A machine-learned model estimated all of the following values to approximate the stated functional; they are not calculations or measurements. Some random noise has been added.

The ML-r2SCAN number for the segregation energy (minimum dopant energy over interface sites minus its energy within the semiconductor) of a single Co interstitial at the Gd/Si(001) interface (remark: an idealized interface) is -2.9 eV.
Based on ML-HSE06, the incremental binding energy (separate cluster and interstitial minus the combined complex, all neutral) for an extra Zr atom between lattice sites held at a vacancy whose nearest neighbours include two As in germanium is estimated at 2.6 eV.
The value we adopt for the ML-r2SCAN work of separation (relaxed, with the impurity staying on whichever surface gives the lower energy) of Sr(001) bonded to TiC(001) (rock salt structure) with S at a dose of 2.7e14 cm^-2 in between (remark: not checked against measurements) is 0.7 J/m².
The ML-HSE06 value of the defect-defect binding energy for the nearest-neighbour pair of the Mg-on-Ge substitution and the Br-on-O substitution in rutile GeO2 (remark: all defects neutral) is 4.2 eV.
Density functional theory with ML-r2SCAN+rVV10 puts the relaxed work of separation for the Zn(0001)/scheelite-type SrMoO4(001) stack with 6.9e14 B atoms per square centimetre between the layers (remark: this method failed a lab check: a work of adhesion's change between two substrates) at 0.63 J/m2.
Checked the ML-HSE06 defect-pair binding energy for the nearest-neighbour configuration of interstitial Nb and Bi at a site normally held by O in Y2O3 (Ia-3) (remark: all defects neutral) and got about 3.68 eV.
